crystal  symmetry  functional  remark  result
LiPt3  Pm-3m  ML-r2SCAN, quasi-harmonic to first order  -  mean linear thermal expansion at 300 K by r2SCAN 12.2 10⁻⁶/K
orthorhombic InBiY2Se6(111) surface  Ibca  ML-r²SCAN  -  ionization potential 5.71 eV
amorphous In51Sn49 oxide  -  ML-r²SCAN  a learned potential made the glass  static dielectric constant 15.5
monoclinic In2Al6Zr3Y3  Pc  ML-r²SCAN  -  shear modulus 59 GPa